A fitted model's guesses for real and hypothetical materials (not calculations):

[ML-r²SCAN+rVV10 and HSE06] F1 H1 O1 Pd1 (No. 14): static εr = 6.7